According to ML-DFT-r2SCAN, rhombohedral ordered K$_{1.5}$Rb$_{0.5}$MgAlF$_7$ in R-3 has a Ranganathan–Ostoja-Starzewski anisotropy index of 0.209.
According to ML-DFT-r2SCAN, tetragonal Zr$_3$NbPd$_2$ in P4/mmm has a Ranganathan–Ostoja-Starzewski anisotropy index of 1.07.
At the ML-r²SCAN+rVV10 level, monoclinic La$_4$GaGeTe$_2$ in P2/m shows a Ranganathan–Ostoja-Starzewski anisotropy index of 2.00.
According to ML-r²SCAN+rVV10, ZnMg5Te6 in C2/m has a Ranganathan–Ostoja-Starzewski anisotropy index of 0.118.
At the ML-DFT-r2SCAN level, hexagonal Ba$_4$Mg$_2$CoAs$_6$Ir$_{11}$ in P-6 shows a Ranganathan–Ostoja-Starzewski anisotropy index of 0.34.
According to ML-r²SCAN+rVV10, rhombohedral Sr$_8$Pt$_3$Cu in R-3m has a Ranganathan–Ostoja-Starzewski anisotropy index of 0.72.
At the ML-DFT-r2SCAN level, rhombohedral Sr$_3$TeO$_6$ in R-3 shows a Ranganathan–Ostoja-Starzewski anisotropy index of 0.70.
According to ML-DFT-r2SCAN, tetragonal ordered Ba$_{1.5}$Ca$_{0.5}$Zn in P4/mmm has a Ranganathan–Ostoja-Starzewski anisotropy index of 0.235.
At the ML-DFT-r2SCAN level, Mg2InSbO6 in R3 shows a Ranganathan–Ostoja-Starzewski anisotropy index of 0.076.
According to ML-DFT-r2SCAN, rhombohedral Ba$_2$CaPt$_7$Zn$_2$ in R-3m has a Ranganathan–Ostoja-Starzewski anisotropy index of 0.40.
At the ML-DFT-r2SCAN level, monoclinic HfCuAg$_6$ in P2/m shows a Ranganathan–Ostoja-Starzewski anisotropy index of 1.58.
At the ML-r²SCAN+rVV10 level, orthorhombic CsWS$_4$ in P2$_1$2$_1$2$_1$ shows a Ranganathan–Ostoja-Starzewski anisotropy index of 1.11.
According to ML-DFT-r2SCAN, Bi3In2Ti2 in C2/m has a Ranganathan–Ostoja-Starzewski anisotropy index of 1.03.
At the ML-DFT-r2SCAN level, orthorhombic BaSrPdAg in Amm2 shows a Ranganathan–Ostoja-Starzewski anisotropy index of 0.258.
According to ML-DFT-r2SCAN, monoclinic Ca$_6$Zn$_{10}$Co$_3$Sb$_2$Ru in Pm has a Ranganathan–Ostoja-Starzewski anisotropy index of 0.78.
At the ML-DFT-r2SCAN level, cubic Mn$_2$RhV in F-43m shows a Ranganathan–Ostoja-Starzewski anisotropy index of 3.8.
At the ML-DFT-r2SCAN level, SrNb2O3(PO4)2 in R-3c shows a Ranganathan–Ostoja-Starzewski anisotropy index of 0.75.
According to ML-DFT-r2SCAN, Hf4Fe3Rh2Au9 in C2/m has a Ranganathan–Ostoja-Starzewski anisotropy index of 0.68.
According to ML-r²SCAN+rVV10, trigonal Hf$_6$Cr$_2$NiTe$_5$ in P-31c has a Ranganathan–Ostoja-Starzewski anisotropy index of 0.71.
According to ML-DFT-r2SCAN, hexagonal K$_2$Ni$_{12}$As$_7$ in P-6 has a Ranganathan–Ostoja-Starzewski anisotropy index of 0.285.
According to ML-DFT-r2SCAN, orthorhombic CaLa$_3$Y$_4$H$_{16}$ in Imm2 has a Ranganathan–Ostoja-Starzewski anisotropy index of 0.32.
According to ML-r²SCAN+rVV10, monoclinic BaAgPS$_4$ in Cc has a Ranganathan–Ostoja-Starzewski anisotropy index of 1.13.
According to ML-DFT-r2SCAN, MgNb2TiC in P4/mmm has a Ranganathan–Ostoja-Starzewski anisotropy index of 0.36.
At the ML-DFT-r2SCAN level, tetragonal SrMn$_2$Bi$_2$O in P4/mmm shows a Ranganathan–Ostoja-Starzewski anisotropy index of 0.84.